Rough figures, taken from calculations and perturbed at random.

Next is Br(i) diffusion in corundum Al2O3 (No. 167, 1+ charge state), where approximate r2SCAN meta-GGA puts the migration barrier (in all three dimensions) at about 1.54 eV.
Modelling diffusion of the Ru(Pt)-V(Pt) complex in fcc Pt (No. 225) (remark: The final single points moved r2SCAN's barrier by -0.27 eV, so it depends on the k-points, or on which electronic state a run finds) with approximate r2SCAN meta-GGA, one finds that the top of the highest hop in which the guest moves is 1.87 eV.
According to approximate HSE06 + spin-orbit coupling, the electron barrier from the first layer into the second for the junction between AlAs and GaAs0.8125Sb0.1875, pseudomorphic on In0.625Ga0.375P(001) equals -0.28 eV.
Note on the W (111)/WSSe monolayer (S side down) contact (remark: the sheet didn't stay whole; this method failed a lab check: a barrier's change between two contacts, against spectra): electron barrier with approximate r2SCAN+rVV10 with HSE06 band edges is about 1.1 eV.
For the interface of Al0.25Ga0.75As on GaAs(001), we find the approximate r2SCAN meta-GGA conduction band offset (Al0.25Ga0.75As less GaAs) to be about 0.12 eV.
For the binding energy (positive if they attract) (between neutral defects) of a substitutional gold impurity adjacent to the silicon self-interstitial in diamond cubic Si (remark: Au_Si–Si_i(0) has rearranged away from the named sites), approximate HSE06 hybrid DFT yields 3.27 eV.
[approximate HSE06 hybrid DFT] The binding energy (positive if they attract) (between neutral defects) for a beryllium atom occupying an aluminum lattice site adjacent to a gallium atom occupying an aluminum lattice site in wurtzite AlN is about 0.00 eV.
The approximate r2SCAN (VASP, relaxed) functional places the shift of the electron barrier for Sb substituting for Si in plane 3 (site 3, 4 Si neighbors) at the a-Ni0.50Si0.50/Si interface, sample 4 at about -0.62 eV.
What does approximate r2SCAN with hybrid band edges give for the electron barrier of an a-Ta0.9La0.1O2.4/4H-SiC stack (remark: a learned potential made the glass; this method failed a lab check: barrier for electrons)? 0.54 eV.
Modelling Hf-doped Pt at 550 K with approximate r2SCAN meta-GGA, one finds that the free energy of segregation to grain boundaries is about -0.09 eV.
Note on a fluorine atom occupying an oxygen lattice site adjacent to a nitrogen atom occupying an oxygen lattice site in hexagonal La2O3 (No. 164) (remark: F_O–N_O(+3) has rearranged away from the named sites; the host may rearrange around F_O–N_O(+3)): metastable transition level above valence band (+4/+3) with approximate HSE06 hybrid DFT is about 1.52 eV.
In the case of Zr migration by the vacancy mechanism in Ti (P63/mmc, hcp, on Ti's site, paired with a vacancy of Ti), the vacancy formation energy from approximate r2SCAN meta-GGA is 2.63 eV.
Next is B substituting for Si in plane 4 (site 1, 4 Si neighbors) at the a-Ti0.50Si0.50/Si interface, sample 1, where approximate r2SCAN (Ansatz, unrelaxed) puts the segregation energy from the bulk at about -0.7 eV.
Checked the approximate r2SCAN with HSE06 band edges electron barrier for the interface between Nb3Au2 and BP (001) (remark: this method failed its lab check) and got 0.56 eV.
For Ga- or In-site Mn at the In0.25Ga0.75N-on-GaN(0001) interface (incorporated dose: 2.85x10^14 at/cm2) (remark: a nearly equal site gives another shift), approximate r2SCAN meta-GGA gives the segregation energy (from the interior of GaN) as -0.1 eV.
In approximate r2SCAN meta-GGA, the segregation energy (from the interior of In0.5Ga0.5P) associated with Ga- or In-site Al at the In0.5Ga0.5P-on-GaAs(001) interface (incorporated dose: 1.56x10^14 at/cm2) is 0.1 eV.
